Surrogate-model predictions for real and hypothetical materials:

When the tetragonal SrBeO₄H₄ (110) surface in I4₁/acd (from the bulk band edges) is calculated with ML-DFT-HSE06, the VBM depth below vacuum is 6.81 eV.
When amorphous Fe73Hf13Zr14 is calculated with ML-DFT-r2SCAN (remark: a learned potential made the glass), the dens. is 8.75 g/cc.
When the monoclinic Ag₂GeTe₃ (010) surface in P2₁/c (from the bulk band edges) is calculated with ML-r2SCAN+rVV10, the VBM depth below vacuum is 5.01 eV.
We ran ML-DFT-r2SCAN on trigonal AuV₈Ta₃ in P3m1 and found that its plasma frequency is 2.55 eV.
We ran ML-DFT-r2SCAN on AuPdSi in Pnma and found that its bulk elastic modulus is 149 GPa.
We ran ML-DFT-r2SCAN on orthorhombic Sn₆ZnTi₃Sr₂SO₂₄ in Imm2 and found that its predicted Eg is 2.84 eV.
When N migration by the vacancy mechanism in TiO(NO3)2 in P21/m (charge: 2, path: the easiest) is calculated with ML-r2SCAN on a learned potential's paths, the activation energy for migration is 1.30 eV.
When orthorhombic Nb₁₅O₃₇ in Fmmm is calculated with ML-DFT-r2SCAN, the predicted Eg is 0.00 eV.
We ran ML-DFT-r2SCAN on non-crystalline Al-Si-O-N (cation ratio Al:Si = 76:24, N/(N+O) = 0.5) (remark: a learned potential made the glass) and found that its low-frequency dielectric constant is 9.1.
We ran ML-DFT-r2SCAN on the cubic TaNiY (100) surface in F4̄3m and found that its surface formation energy is 1.66 J m⁻².
When tetragonal IrRu₂V₅ in I4/mmm is calculated with ML-DFT-r2SCAN, the predicted Eg is 0.00 eV.
We ran ML-DFT-HSE06 on the monoclinic ordered K₀.₅Na₀.₅NbO₃ (010) surface in Pm (from the bulk band edges) and found that its VBM depth below vacuum is 7.40 eV.
We ran an ML model of a dielectric-dependent hybrid with spin–orbit coupling on PbSn0.5Ti0.5O3/KTa0.5Nb0.5O3 on Na0.5Ag0.5NbO3(001) (remark: this method failed a lab check) and found that its conduction band offset Ec(KTa₀.₅Nb₀.₅O₃) − Ec(PbSn₀.₅Ti₀.₅O₃) is -0.74 eV.
When the tetragonal ZrYC₂ (110) surface in P4/nmm is calculated with ML-DFT-r2SCAN, the workfunction is 3.47 eV.
We ran ML-DFT-HSE06 on the triclinic ThLuCaB₃N₆ (111̄) surface in P1̄ (from the bulk band edges) and found that its VBM depth below vacuum is 5.06 eV.
We ran ML-DFT-r2SCAN on La4FeHf in C2/c and found that its plasma frequency is 2.09 eV.